Properties predicted by machine learning for materials that may not exist (not simulated directly)

## CoIrY2 (P2_1/m)
ML-DFT (r2SCAN) results
plasma frequency ωp: 1.93 eV